# Surrogate-model predictions for real and hypothetical materials

formula & symmetry & method & result \\
\hline
Ba$_{4}$As$_{2}$O(101) deposited on SrTa$_{2}$O$_{6}$(100) & - & ML-r2SCAN+rVV10 with HSE06 band edges & valence offset (film less substrate) 4.34 eV \\
KBa$_{6}$MgBi$_{3}$Te$_{3}$ & R3 & ML-r2SCAN+rVV10 & energy of formation -1.43 eV/atom \\